Estimates for ideal, clean interfaces

Task: estimate the ML-r2SCAN+rVV10 result for ZnTe(100) [F-43m] with a SrZnF4(001) [I41/a] overlayer.
Answer: work of separation 0.44 J/m²